InAs1−xPx (x = 0.625)/In0.25Al0.1875Ga0.5625As (substrate: InP0.875Sb0.125(001)) by ML-HSE06 + SOC (remark: this method failed a lab check) -> ΔEc (In0.25Al0.1875Ga0.5625As relative to InAs0.375P0.625) 0.10 eV
In0.3125Ga0.6875As0.375Sb0.625/In0.75Al0.25P0.3125Sb0.6875 (substrate: AlSb(001)) by ML-HSE06 + SOC (remark: this method failed a lab check) -> ΔEc (In0.75Al0.25P0.3125Sb0.6875 relative to In0.3125Ga0.6875As0.375Sb0.625) 0.36 eV
GaN/Mg0.3125Cd0.1875Zn0.5O (substrate: GaN(0001)) by ML-HSE06 + SOC (remark: this method failed a lab check) -> ΔEc (Mg0.3125Cd0.1875Zn0.5O relative to GaN) -0.44 eV
Si1−xGex (x = 0.125)/Hg0.125Cd0.3125Mg0.5625S (substrate: Ge(001)) by ML-HSE06 + SOC (remark: this method failed a lab check) -> ΔEc (Hg0.125Cd0.3125Mg0.5625S relative to Si0.875Ge0.125) 0.27 eV